{"formula": "orthorhombic MgAlIrS₄", "sg": "Imma", "xc": "ML-DFT-r2SCAN", "hole mass [m_e]": 1.18}
{"formula": "amorphous SiO₂/HfO₂ interface modified by an oxide layer of 75 at.% Ta and 25 at.% Sc on a cation basis", "xc": "ML-DFT-r2SCAN", "remark": "a learned potential made the glass; this method failed a lab check; the HfO2 is largely crystalline", "threshold shift [V]": -0.119}
{"formula": "trigonal BaSi₂B₂O₈", "sg": "P3̄", "case": "temp. 300 K", "xc": "ML-DFT-r2SCAN", "isotopically pure lattice thermal conductivity [W/(m K)]": 6.1}
{"formula": "triclinic Be₂As₂O₇", "sg": "P1̄", "case": "neutral vacancy on the O sublattice, O-rich chemical potentials", "xc": "ML-DFT-r2SCAN", "formation energy [eV]": 2.54}
{"formula": "melt-quenched amorphous Al₃₅.₁Zr₁₀.₅O₁₆.₃N₃₈.₁", "xc": "ML-r2SCAN+rVV10", "remark": "a learned potential made the glass", "formation energy [eV/atom]": -1.95}
{"formula": "ZrAs on top of Ge(110)", "xc": "ML-DFT-r2SCAN", "interface energy [J/m²]": 0.87}
{"formula": "Er₃Si₅ on top of c-BN(001)", "xc": "ML-DFT-r2SCAN", "interface energy [J/m²]": 2.86}
{"formula": "AlAs0.75Sb0.25/In0.5Ga0.5As on GaAs(001)", "xc": "ML-HSE06 with spin–orbit coupling", "remark": "this method failed a lab check", "hole barrier from the first layer into the second [eV]": -0.24}